Estimates for ideal, clean interfaces

ML-estimated r2SCAN+rVV10 run on cubic TaIr3(100)/rock-salt PaN(100) finished: W_sep = 4.48 J/m²
ML-estimated r2SCAN+rVV10 run on Fm-3m Al(111) on P63/mmc Ru(10-11) finished: W_sep = 5.19 J/m²
ML-estimated r2SCAN+rVV10 run on tetragonal Ti3Ge(110)/orthorhombic TiGe2(010) finished: W_sep = 2.85 J/m²
ML-estimated r2SCAN+rVV10 run on pyrite-type RuTe2(110)/tetragonal ZnF2(110) finished: W_sep = 0.56 J/m²
ML-estimated r2SCAN+rVV10 run on Al3Sc(111) on TaN-ended TaN(10−11) (tungsten carbide structure) (remark: this method has passed no lab check, and failed one on pairs that react) finished: W_sep = 3.04 J/m²
ML-estimated r2SCAN+rVV10 run on D03 Fe3Al(100)/tetragonal SrNb4O6(001) finished: W_sep = 2.78 J/m²
ML-estimated r2SCAN+rVV10 run on tetragonal TaMoN(001)/cubic K2SnCl6(100) (remark: this method failed a lab check: work of separation) finished: W_sep = 0.43 J/m²
ML-estimated r2SCAN+rVV10 run on cubic FeRh(100)/pyrochlore Bi2Ir2O7(100) finished: W_sep = 4.16 J/m²
ML-estimated r2SCAN+rVV10 run on cubic Nb3Ge(100)/rhombohedral SbI3(10-11) (remark: this method failed a lab check: work of separation) finished: W_sep = 2.3 J/m²
ML-estimated r2SCAN+rVV10 run on Sb(0001) coating on Mo2N(001) (remark: this method has passed no lab check, and failed one on pairs that react) finished: W_sep = 1.46 J/m²
ML-estimated r2SCAN+rVV10 run on hexagonal Ru(10-10)/cubic LaPt2(100) finished: W_sep = 3.76 J/m²
ML-estimated r2SCAN+rVV10 run on monoclinic ZrTe3(001)/cubic SrCl2(110) (remark: this method failed a lab check: work of separation) finished: W_sep = 0.26 J/m²
ML-estimated r2SCAN+rVV10 run on A15 Cr3Si(110)/tetragonal CoPt(101) finished: W_sep = 4.55 J/m²
ML-estimated r2SCAN+rVV10 run on tetragonal TaO2(110)/bcc Na(100) finished: W_sep = 0.91 J/m²
ML-estimated r2SCAN+rVV10 run on tetragonal Nb5Se4(100)/cubic ZrRu(110) finished: W_sep = 1.71 J/m²
ML-estimated r2SCAN+rVV10 run on tetragonal BaSe3(001)/α-CdP2(100) finished: W_sep = 0.56 J/m²
ML-estimated r2SCAN+rVV10 run on rhombohedral CaMgC2O6(10-14)/rhombohedral RbTbS2(10-14) finished: W_sep = 0.44 J/m²
ML-estimated r2SCAN+rVV10 run on TaN(11-20) (P-62m)/tetragonal BiOBr(001) (remark: this method failed a lab check: work of separation) finished: W_sep = 0.19 J/m²
ML-estimated r2SCAN+rVV10 run on cubic V3Si(111)/hexagonal V2AlC(0001) finished: W_sep = 4.63 J/m²
ML-estimated r2SCAN+rVV10 run on hexagonal BaAg5(10-10)/chalcopyrite MgGeP2(001) (remark: this method failed a lab check: work of separation) finished: W_sep = 1.72 J/m²
ML-estimated r2SCAN+rVV10 run on tetragonal Y2BiO2(101)/cubic LaH2(111) finished: W_sep = 1.65 J/m²
ML-estimated r2SCAN+rVV10 run on Pm-3n V3Ge(110) on F-43m InSb(110) (remark: this method failed a lab check: work of separation) finished: W_sep = 2.93 J/m²
ML-estimated r2SCAN+rVV10 run on orthorhombic FeAl6(001)/rhombohedral RbSmSe2(0001) (remark: this method failed a lab check: work of separation) finished: W_sep = 0.28 J/m²
ML-estimated r2SCAN+rVV10 run on tetragonal TiGa3(112)/cubic ZrIr3(110) finished: W_sep = 4.45 J/m²